According to an ML model of the study of a defect (r²SCAN, against HSE06's band edges), Al_Ti in n = 3 Ruddlesden–Popper Ti3Sr4O10 (remark: further charges may be stable) has a defect's formation energy in mid-gap, under the growth that favours it of -0.13 eV.
According to ML-r²SCAN with HSE06 band edges, Cu_In in cubic In2O3 (space group Ia-3) (optimal growth conditions for forming the defect) (remark: further charges may be stable) has a formation energy with Fermi level in mid gap of 1.44 eV.
According to ML-r²SCAN with HSE06 band edges, V_Si in trigonal AlIn3Si2Pd2Se12 (space group P3_1) (optimal growth conditions for forming the defect) (remark: further charges may be stable) has a formation energy with Fermi level in mid gap of 2.02 eV.
At the ML model of the study of a defect (r²SCAN, against HSE06's band edges) level, Mg_Cu in tetragonal CuBSe2 (space group I-42d) (remark: further charges may be stable) shows a defect's formation energy in mid-gap, under the growth that favours it of 1.95 eV.
At the ML model of the study of a defect (r²SCAN, against HSE06's band edges, with one trapped carrier's self-interaction removed) level, Mg_Al in orthorhombic Al3ScN4 (space group Amm2) (remark: further charges may be stable) shows a defect's formation energy in mid-gap, under the growth that favours it of 0.42 eV.
According to ML-r²SCAN with HSE06 band edges, Yb_Cd in rhombohedral Zn4CdSe5 (space group R3m) (optimal growth conditions for forming the defect) (remark: further charges may be stable) has a formation energy with Fermi level in mid gap of 0.89 eV.
At the ML model of the study of a defect (r²SCAN, against HSE06's band edges) level, H_i in orthorhombic AlInN2 (space group Pna2_1) (remark: further charges may be stable) shows a defect's formation energy in mid-gap, under the growth that favours it of 0.83 eV.
At the ML-r²SCAN+rVV10 with HSE06 band edges level, Mg_Nd in rhombohedral NdTlS2 (space group R-3m) (optimal growth conditions for forming the defect) (remark: further charges may be stable) shows a formation energy with Fermi level in mid gap of -0.06 eV.
According to ML-r²SCAN+rVV10 with HSE06 band edges, Si on Sn's site in Lu2HfSnS6 (space group Pmc21) (in the growth that favours it most) (remark: further charges may be stable) has a formation energy with Fermi level in mid gap of 1.45 eV.
According to ML-r²SCAN+rVV10 with HSE06 band edges, O_Se in monoclinic Sb2Se3 (space group C2/m) (optimal growth conditions for forming the defect) (remark: further charges may be stable) has a formation energy with Fermi level in mid gap of 0.73 eV.
According to an ML model of the study of a defect (r²SCAN, against HSE06's band edges), H_i in monoclinic Lu2O4 (space group C2/m) (remark: further charges may be stable) has a defect's formation energy in mid-gap, under the growth that favours it of 0.97 eV.
According to ML-r²SCAN with HSE06 band edges, interstitial Br in BaGa4O7 (space group Pmn21) (in the growth that favours it most) (remark: further charges may be stable) has a formation energy with Fermi level in mid gap of 2.57 eV.
At the ML-r²SCAN with HSE06 band edges level, interstitial F in Li3TaO4 (space group C2/c) (in the growth that favours it most) (remark: further charges may be stable) shows a formation energy with Fermi level in mid gap of 2.06 eV.
At the ML-r²SCAN+rVV10 with HSE06 band edges level, C on Se's site in YHgAlSe4 (space group Imma) (in the growth that favours it most) (remark: further charges may be stable) shows a formation energy with Fermi level in mid gap of 4.17 eV.
At the ML model of the study of a defect (r²SCAN, against HSE06's band edges) level, Li on Zn's site in Mg8ZnN6 (space group P63/mcm) (remark: further charges may be stable) shows a defect's formation energy in mid-gap, under the growth that favours it of 1.68 eV.
At the ML model of the study of a defect (r²SCAN, against HSE06's band edges) level, As_i in orthorhombic La2Sr2O5 (space group Cmce) (remark: further charges may be stable) shows a defect's formation energy in mid-gap, under the growth that favours it of 4.13 eV.
According to an ML model of the study of a defect (r²SCAN, against HSE06's band edges), Ni on Si's site in GeSi (space group F-43m) (remark: further charges may be stable) has a defect's formation energy in mid-gap, under the growth that favours it of 2.32 eV.
At the ML-r²SCAN with HSE06 band edges level, V_F in tetragonal InSr2BaO4F (space group I4/mcm) (optimal growth conditions for forming the defect) (remark: further charges may be stable) shows a formation energy with Fermi level in mid gap of 0.22 eV.
At the ML-r²SCAN with HSE06 band edges level, Cu_Ga in hexagonal GaP (space group P6_3mc) (optimal growth conditions for forming the defect) (remark: further charges may be stable) shows a formation energy with Fermi level in mid gap of 0.71 eV.
At the ML model of the study of a defect (r²SCAN, against HSE06's band edges) level, Fe_i in monoclinic Al4GeO8 (space group C2/m) (remark: further charges may be stable) shows a defect's formation energy in mid-gap, under the growth that favours it of 2.15 eV.
At the ML-r²SCAN with HSE06 band edges level, V_O in monoclinic GeO2 (space group C2/m) (optimal growth conditions for forming the defect) (remark: further charges may be stable) shows a formation energy with Fermi level in mid gap of 0.64 eV.
At the ML-r²SCAN with HSE06 band edges level, F_O in rhombohedral RhAgO2 (space group R-3m) (optimal growth conditions for forming the defect) (remark: further charges may be stable) shows a formation energy with Fermi level in mid gap of 1.51 eV.
According to ML-r²SCAN with HSE06 band edges, Co_Sc in orthorhombic perovskite ScYO3 (optimal growth conditions for forming the defect) (remark: further charges may be stable) has a formation energy with Fermi level in mid gap of 0.26 eV.
At the ML-r²SCAN+rVV10 with HSE06 band edges level, V_Se in monoclinic CdCu2GeTeSe3 (space group Cm) (optimal growth conditions for forming the defect) (remark: further charges may be stable) shows a formation energy with Fermi level in mid gap of 1.60 eV.
According to ML-r²SCAN with HSE06 band edges, Al_Zn in monoclinic GaZnCuSe3 (space group Cm) (optimal growth conditions for forming the defect) (remark: further charges may be stable) has a formation energy with Fermi level in mid gap of 0.33 eV.
At the ML model of the study of a defect (r²SCAN+rVV10, against HSE06's band edges) level, H_i in tetragonal Bi2OS2 (space group P4/nmm) (remark: further charges may be stable) shows a defect's formation energy in mid-gap, under the growth that favours it of 0.53 eV.
According to an ML model of the study of a defect (r²SCAN+rVV10, against HSE06's band edges), P_i in tetragonal Zn2HgMgSe4 (space group I-42m) (remark: further charges may be stable) has a defect's formation energy in mid-gap, under the growth that favours it of 2.62 eV.
According to ML-r²SCAN with HSE06 band edges, Ca vacancy in BaSrCa2Mg2P4 (space group R3) (in the growth that favours it most) (remark: further charges may be stable) has a formation energy with Fermi level in mid gap of 1.86 eV.
According to an ML model of the study of a defect (r²SCAN, against HSE06's band edges), H_i in tetragonal PtS (space group P4_2/m) (remark: further charges may be stable) has a defect's formation energy in mid-gap, under the growth that favours it of 0.67 eV.
According to ML-r²SCAN with HSE06 band edges, S_i in orthorhombic In2AuCuS4 (space group Fmm2) (optimal growth conditions for forming the defect) (remark: further charges may be stable) has a formation energy with Fermi level in mid gap of 1.53 eV.
At the ML-r²SCAN+rVV10 with HSE06 band edges level, Se vacancy in TlAuUSe3 (space group Cmcm) (in the growth that favours it most) (remark: further charges may be stable) shows a formation energy with Fermi level in mid gap of 1.62 eV.
According to ML-r²SCAN with HSE06 band edges, Nd_Ca in monoclinic CaBa2O3 (space group C2/c) (optimal growth conditions for forming the defect) (remark: further charges may be stable) has a formation energy with Fermi level in mid gap of -1.40 eV.